Surrogate-model predictions

Compound & Space group & Case & Theory & Remark & Result \\
\hline
ferroelectric orthorhombic HfO2 & - & Sn–Mg complex (Sn_Hf–Mg_Hf) & ML-estimated HSE06 & shallow levels aren't counted & (2-/0) CTL above the VBM 1.29 eV \\
β-Si3N4 & P6_3/m, No. 176 & Se–C complex (Se_N–C_Si) & ML-estimated HSE06 & shallow levels aren't counted & (3-/1-) CTL above the VBM 4.84 eV \\